Values estimated by a neural network for materials that may not exist (not first-principles results)

Calculations on O7ScTaY2 (space group Cmcm, No. 63) with ML-r²SCAN (remark: without LO-TO splitting) yield a top optical phonon of 843 cm⁻¹.
With ML-r2SCANh, we obtain for BaMg(O2)2 (space group P4/mmm) (remark: without LO-TO splitting) a top optical phonon of 987 cm⁻¹.
With ML-r2SCANh, we obtain for As2O6TiZn (space group Pm, No. 6) (remark: without LO-TO splitting) a top optical phonon of 871 cm⁻¹.
With ML-r²SCAN, we obtain for Hg5CrO6 (space group C2/c) (remark: without LO-TO splitting) a top optical phonon of 808 cm⁻¹.
Calculations on Cu2MgO3 (space group Cmmm) with ML-r2SCAN+U (remark: without LO-TO splitting) yield a top optical phonon of 601 cm⁻¹.
With ML-r²SCAN, we obtain for Co2LaSb2 (space group P4/nmm, No. 129) (remark: without LO-TO splitting) a top optical phonon of 230 cm⁻¹.
Calculations on Ag4Ba2Ge2S5Te3 (space group Cmc2_1, No. 36) with ML-r2SCAN+rVV10 (remark: without LO-TO splitting) yield a top optical phonon of 379 cm⁻¹.
Calculations on Fe3Al2Si3S12 (space group P21/c) with ML-r2SCAN+U (remark: without LO-TO splitting) yield a top optical phonon of 600 cm⁻¹.
With ML-r²SCAN, we obtain for NNi6Pd2 (space group Fm-3m, No. 225) (remark: without LO-TO splitting) a top optical phonon of 535 cm⁻¹.
Calculations on GeO6SiTi (space group P-31c, No. 163) with ML-r²SCAN (remark: without LO-TO splitting) yield a top optical phonon of 828 cm⁻¹.
Calculations on Ca4Pa15V2At6S20O8 (space group P2/m) with ML-r2SCAN+U (remark: without LO-TO splitting) yield a top optical phonon of 482 cm⁻¹.
Calculations on GaO5P (space group C2, No. 5) with ML-r2SCAN+rVV10 (remark: without LO-TO splitting) yield a top optical phonon of 1324 cm⁻¹.
Calculations on BO9ScW2 (space group R32, No. 155) with ML-r²SCAN (remark: without LO-TO splitting) yield a top optical phonon of 1221 cm⁻¹.
Calculations on BiMgGaS4 (space group P4/nnc) with ML-r²SCAN (remark: without LO-TO splitting) yield a top optical phonon of 391 cm⁻¹.
Calculations on Ba4BiLiTe3 (space group Pmmn, No. 59) with ML-r2SCAN+rVV10 (remark: without LO-TO splitting) yield a top optical phonon of 264 cm⁻¹.
Calculations on Sc2MgRuO6 (space group R-3) with ML-r²SCAN (remark: without LO-TO splitting) yield a top optical phonon of 680 cm⁻¹.
With ML-r²SCAN, we obtain for CsI3Mg (space group Cmcm, No. 63) (remark: without LO-TO splitting) a top optical phonon of 236 cm⁻¹.
With ML-r²SCAN, we obtain for GaHfS8Sc3 (space group R3m, No. 160) (remark: without LO-TO splitting) a top optical phonon of 383 cm⁻¹.
Calculations on AlAsIn2S3 (space group Cm, No. 8) with ML-r2SCAN+rVV10 (remark: without LO-TO splitting) yield a top optical phonon of 478 cm⁻¹.
With ML-r2SCAN+U, we obtain for NiO12P4Sr (space group C2/c, No. 15) (remark: without LO-TO splitting) a top optical phonon of 1337 cm⁻¹.
Calculations on As2Mg3Pb6Se14Zr (space group C2, No. 5) with ML-r2SCAN+rVV10 (remark: without LO-TO splitting) yield a top optical phonon of 271 cm⁻¹.
With ML-r2SCAN+rVV10, we obtain for As5GaS2Se12Si2 (space group P222, No. 16) (remark: without LO-TO splitting) a top optical phonon of 478 cm⁻¹.
With ML-r2SCAN+U, we obtain for CaPtZnTiO6 (space group R3) (remark: without LO-TO splitting) a top optical phonon of 742 cm⁻¹.
Calculations on CaCl4Zn2 (space group I4_1/a, No. 88) with ML-r²SCAN (remark: without LO-TO splitting) yield a top optical phonon of 293 cm⁻¹.